Estimates, from a fitted model

Columns: ML-estimated Young's modulus [GPa]; ML-estimated volume per atom [Å³]; ML-estimated bulk modulus [gigapascals]
Si2.9285P0.05Ni1.9995Co0.022: 200 12.78 161
Ti0.82Ta0.18C: 485 10.55 257
FeSi3: 260 13.07 150
Sc0.6Nb0.4C: 365 12.04 209
Si7Ge16Rh6: 152 16.62 120
Nd2.32Ca2.68Ge4: 97 25.5 60
Al1.49Pt2.51: 199 14.38 219
Ba0.42Ni4Sb7.8Sn4.2: 110 23.2 79